Every entry in this file is a machine-learned estimate of what the listed functional would return, not a calculated or measured result. Some random noise has been added.

Property: film-substrate work of separation (including relaxation, with the impurity remaining on the surface where it is more stable); system: Sn(100) deposited over 12.0 atoms of Ti per square nanometre on niobium monoxide-type NbO(110) (remark: this method has passed no lab check, and failed one on pairs that react); ML-r2SCAN+rVV10 value: 2.9 J/m2.
As for the Ag(111)/orthorhombic perovskite-type LaInO3(010) junction incorporating N at 7.9 atoms per nm² (remark: this method failed a lab check: a work of adhesion's change between two substrates), the relaxed separation work (lower of the values for leaving the impurity on the film or on the substrate) with ML-r2SCAN+rVV10 comes out at 0.7 J/m2.
Next is the Rh(111)/rhombohedral perovskite-type LaAlO3(10-14) interface after the addition of 6.6 Mg atoms per square nanometre (remark: not checked against measurements), where ML-r2SCAN puts the work of separation after relaxation at 0.9 J/m².
Modelling the AgMg(110)/LaScO3(100) (orthorhombic perovskite structure) junction incorporating 10.9 atoms of Cl per square nanometre (remark: this method failed a lab check: a work of adhesion's change between two substrates) with ML-r2SCAN+rVV10, one finds that the film-substrate work of separation (including relaxation, with the impurity remaining on the surface where it is more stable) is 0.8 J/m².
The short answer is that the ML-r2SCAN relaxed adhesion energy (work per area to split the interface, minimized over which surface keeps the impurity) for the interface between In(101) and Ta2O5(111) (B-type pentoxide structure) containing 2.0 O atoms per square nanometre (remark: not checked against measurements) is 0.68 J/m2.
Using ML-r2SCAN+rVV10, we find that the interfacial work of separation (both surfaces relaxed, impurity retained by the one that binds it more strongly) for an interface holding Si at a dose of 1.0e15 cm^-2 between Rh(111) and Ga2O3(100) (β-gallia structure) (remark: this method failed a lab check: a work of adhesion's change between two substrates) is 0.6 J/m2.
ML-r2SCAN+rVV10 puts the impurity-modified work of separation for Zr(0001) deposited over an amount of B equivalent to 1.08 ML on La2O3(0001) (A-type sesquioxide structure) (remark: this method failed a lab check: a work of adhesion's change between two substrates) at about 1.5 J/m².
In the case of Pt(001) on berlinite-type GaPO4(01-12) with a sheet density of 8.9e14 B atoms per cm² trapped beneath the film (remark: this method failed a lab check: a work of adhesion's change between two substrates), the relaxed work of separation (impurity left on the energetically preferred surface) from ML-r2SCAN+rVV10 is about 1.3 J/m2.
For the work of separation (relaxed separated slabs minus the joined interface, per unit area, with the impurity on its preferred side) of Cr(110) in contact with HfO2(101) (tetragonal zirconia structure) across an interface containing 9.8e14 F atoms per square centimetre (remark: not checked against measurements), ML-r2SCAN yields 1.01 J/m2.
The ML-r2SCAN+rVV10 relaxed work of separation (cost per unit area of detaching the film, with the impurity on the more favourable face) for CuPd(110) deposited over an amount of C equivalent to 0.62 ML on PdCoO2(01-12) (delafossite structure) (remark: this method has passed no lab check, and failed one on pairs that react) is about 1.4 J/m2.
